Surrogate-model predictions

Im-3m Fe(100) on Cmcm Sr3Sn2O7(100) by surrogate r2SCAN+rVV10 (remark: this method failed a lab check: work of separation) => work of separation (WoS) 0.55 J/m²
film of Tc (0001) on Ge (111) by surrogate r2SCAN+rVV10 (remark: this method failed a lab check: work of separation) => work of separation (WoS) 2.82 J/m²
film of NaMgF₃ (010) on KCuO₂ (010) by surrogate r2SCAN+rVV10 => work of separation (WoS) 0.23 J/m²
film of NbB₂ (0001) on FeP₂ (101) by surrogate r2SCAN+rVV10 (remark: this method failed a lab check: work of separation) => work of separation (WoS) 4.61 J/m²
film of TiC (100) on Cu₂GeSe₃ (010) by surrogate r2SCAN+rVV10 (remark: this method failed a lab check: work of separation) => work of separation (WoS) 1.04 J/m²
film of Co₂B (101) on PtTe₂ (0001) by surrogate r2SCAN+rVV10 => work of separation (WoS) 1.71 J/m²
film of KGa₃ (112) on HfPdSn (100) by surrogate r2SCAN+rVV10 => work of separation (WoS) 1.93 J/m²
Cmce Ba2PdF6(100) on Pnma CaTiO3(010) by surrogate r2SCAN+rVV10 => work of separation (WoS) 1.27 J/m²
film of NiAl (110) on LaMg (100) by surrogate r2SCAN+rVV10 => work of separation (WoS) 2.34 J/m²
film of TaSi₂ (0001) on NbSe₂ (0001) by surrogate r2SCAN+rVV10 => work of separation (WoS) 1.39 J/m²
film of hexagonal YSi₂ (101̄0) on TaRu (110) by surrogate r2SCAN+rVV10 => work of separation (WoS) 3.52 J/m²
film of AuSn₄ (110) on LuNbO₄ (110) by surrogate r2SCAN+rVV10 (remark: this method failed a lab check: work of separation) => work of separation (WoS) 0.7 J/m²
film of cubic HfO₂ (110) on SrZn₂As₂ (0001) by surrogate r2SCAN+rVV10 => work of separation (WoS) 1.19 J/m²
film of tetragonal BaTiO₃ (210) on CaCl₂ (110) by surrogate r2SCAN+rVV10 => work of separation (WoS) 0.96 J/m²
film of Y₅Si₃ (0001) on YZn (111) by surrogate r2SCAN+rVV10 => work of separation (WoS) 2.52 J/m²
film of SrSi₆N₈ (100) on Ag₂BaGeS₄ (001) by surrogate r2SCAN+rVV10 => work of separation (WoS) 1.34 J/m²
film of Ge (111) on SrSb₂O₆ (112̄0) by surrogate r2SCAN+rVV10 => work of separation (WoS) 1.63 J/m²
Fm-3m CeO2(111) on P4/nmm SnO(001) by surrogate r2SCAN+rVV10 => work of separation (WoS) 0.29 J/m²
P42/mnm SnO2(110) on F-43m YNiSb(110) by surrogate r2SCAN+rVV10 => work of separation (WoS) 1.77 J/m²
film of β-Co (110) on RbNdSe₂ (101̄1) by surrogate r2SCAN+rVV10 (remark: this method failed a lab check: work of separation) => work of separation (WoS) 1.14 J/m²
Pnma Ru4Si3(001) on Fm-3m ScSe(100) by surrogate r2SCAN+rVV10 => work of separation (WoS) 2.4 J/m²
film of NbC (100) on Cu₁₅Si₄ (100) by surrogate r2SCAN+rVV10 => work of separation (WoS) 2.31 J/m²
film of Ag (111) on YP (100) by surrogate r2SCAN+rVV10 => work of separation (WoS) 1.25 J/m²
film of NbP (001) on Pt₂Ge (101̄1) by surrogate r2SCAN+rVV10 => work of separation (WoS) 4.04 J/m²